| compound | space group | case | method | remark | result |
|---|---|---|---|---|---|
| Ba₂Sb₂Sc | Ibam, #72 | - | ML-r2SCAN+rVV10 | - | plasma frequency 1.34 eV |
| Ti | P63/mmc | dilute Fe solute | ML-r2SCAN | - | heat of solution from its element 0.63 eV |
| STeZn₂ | P3m1, #156 | - | ML-HSE06 | - | predicted band gap 1.08 eV |
| GeO₁₆Si₇ | P3₁21, #152 | interstitial hydrogen atom (Hᵢ) | an ML model of the study of a defect (r2SCAN, against HSE06's band edges, with one trapped carrier's self-interaction removed) | further charges may be stable | defect's formation energy in mid-gap, under the growth that favours it 1.43 eV |
| AuBa₃Ni | C2/c, #15 | - | ML-r2SCAN | - | plasma frequency 1.83 eV |
| Pnma SRO (100)/F-43m indium phosphide (111)A interface, fit 2 | - | - | ML-r2SCAN+rVV10 with HSE06 band edges | this method failed a lab check | electron barrier 0.68 eV |
| Ga₂Zr(010) surface | Cmmm, #65 | - | ML-RPBE | - | adsorption energy of H by RPBE 0.11 eV |
| ZnSe₀.₆₈₇₅Te₀.₃₁₂₅–AlAs₀.₃₁₂₅Sb₀.₆₈₇₅ heterointerface (substrate: InAs(001)) | - | - | ML-HSE06 + spin-orbit coupling | this method failed a lab check | hole barrier from the first layer into the second -0.49 eV |